Surrogate-model predictions

formula & symmetry & system & method & remark & result \\
\hline
α-aluminum oxide & - & Zn replacing Al paired with a Cr interstitial (Zn_Al–Cr_i) & ML-predicted DFT-HSE06 & shallow levels aren't counted & (+3/+2) charge transition level above the VBM 0.11 eV \\
InGaZnO4 (IGZO) & P2/m & P replacing In paired with Si replacing Ga (PIn–SiGa), ordered alloy & estimated DFT-HSE06 & shallow levels aren't counted & (+3/+1) charge transition level above the VBM 2.57 eV \\
alpha-quartz silica & - & Li interstitial paired with a Li interstitial (Li_i–Li_i) & ML-predicted DFT-HSE06 & shallow levels aren't counted & (+2/0) charge transition level above the VBM 4.97 eV \\
ferroelectric orthorhombic hafnia & - & In replacing Hf paired with Zr replacing Hf (InHf–ZrHf) & surrogate DFT-HSE06 & shallow levels aren't counted & (0/−1) charge transition level above the VBM 0.61 eV \\
3C-silicon carbide & - & Cl replacing C paired with a K interstitial (Cl_C–K_i) & ML-DFT-HSE06 & shallow levels aren't counted & (+1/0) charge transition level above the VBM 2.05 eV \\
m-zirconium dioxide & - & Cl replacing O paired with a Ni interstitial (Cl_O–Ni_i) & ML-predicted DFT-HSE06 & shallow levels aren't counted & (−1/−2) charge transition level above the VBM 5.13 eV \\
monoclinic gallium(III) oxide & - & Be replacing Ga paired with a F interstitial (Be_Ga–F_i) & ML-DFT-HSE06 & shallow levels aren't counted & (−1/−2) charge transition level above the VBM 2.2 eV \\
GaN (gallium nitride) & - & F interstitial paired with an O interstitial (F_i–O_i) & estimated DFT-HSE06 & shallow levels aren't counted & (+1/0) charge transition level above the VBM 0.78 eV \\
ordered Hf0.5Zr0.5O2 & Pc & Zr vacancy defect paired with a Fe interstitial (Vac_Zr–Fe_i), ordered alloy & ML-estimated DFT-HSE06 & shallow levels aren't counted & (0/−1) charge transition level above the VBM 1.7 eV \\
molybdenite (molybdenum disulphide) & P63/mmc & F replacing S paired with Si replacing S (FS–SiS) & ML-DFT-HSE06 & shallow levels aren't counted & (+1/0) charge transition level above the VBM 0.24 eV \\
tetragonal rutile tin dioxide & - & Ca replacing Sn paired with Sr replacing Sn (CaSn–SrSn) & ML-estimated DFT-HSE06 & shallow levels aren't counted & (0/−1) charge transition level above the VBM 1.35 eV \\
MgO (magnesium oxide) & - & Cu replacing Mg paired with Ti replacing Mg (CuMg–TiMg) & estimated DFT-HSE06 & shallow levels aren't counted & (+2/+1) charge transition level above the VBM 2.67 eV \\
h-boron nitride & - & Hf replacing B paired with Ta replacing B (HfB–TaB) & estimated DFT-HSE06 & shallow levels aren't counted & (+2/+1) charge transition level above the VBM 2.16 eV \\
Si (silicon) & - & substitutional Au atom paired with a substitutional Sn atom (AuSi–SnSi) & ML-predicted DFT-HSE06 & shallow levels aren't counted & (+1/0) charge transition level above the VBM 0.26 eV \\
β-silicon nitride & - & N vacancy defect paired with a Si vacancy defect (VN–VSi) & ML-estimated DFT-HSE06 & shallow levels aren't counted & (−3/−5) charge transition level above the VBM 5.75 eV \\
rutile (titanium dioxide) & - & Ga replacing Ti paired with Na replacing Ti (GaTi–NaTi) & surrogate DFT-HSE06 & shallow levels aren't counted & (−1/−2) charge transition level above the VBM 0.52 eV \\
A-type lanthana & - & Cd replacing La paired with Cl replacing O (CdLa–ClO) & estimated DFT-HSE06 & shallow levels aren't counted & (+2/0) charge transition level above the VBM 0.7 eV \\
hafnon (hafnium silicate) & - & B replacing Hf paired with a Na interstitial (B_Hf–Na_i) & surrogate DFT-HSE06 & shallow levels aren't counted & (−2/−3) charge transition level above the VBM 6.89 eV \\
quartz-type germania & - & Br replacing O paired with Mg replacing Ge (BrO–MgGe) & estimated DFT-HSE06 & shallow levels aren't counted & (+1/0) charge transition level above the VBM 2.25 eV \\
cubic diamond (carbon) & - & substitutional Al atom paired with a substitutional In atom (AlC–InC) & ML-predicted DFT-HSE06 & shallow levels aren't counted & (−1/−2) charge transition level above the VBM 4.81 eV \\
GaAs (gallium arsenide) & - & Ge replacing Ga paired with Mo replacing Ga (GeGa–MoGa) & ML-predicted DFT-HSE06 & shallow levels aren't counted & (+2/+1) charge transition level above the VBM 0.49 eV \\
bixbyite indium(III) oxide & - & As replacing O paired with Se replacing O (AsO–SeO) & ML-predicted DFT-HSE06 & shallow levels aren't counted & (+5/+3) charge transition level above the VBM 0.94 eV \\
wurtzite BeO & P63mc & Si on Be's site next to Te on O's site & estimated DFT-HSE06 & shallow levels aren't counted & (+2/0) charge transition level above the VBM 5.94 eV \\
Ge (germanium) & - & H interstitial paired with a Ni interstitial (H_i–Ni_i) & surrogate DFT-HSE06 & shallow levels aren't counted & (+1/−1) charge transition level above the VBM 0.32 eV \\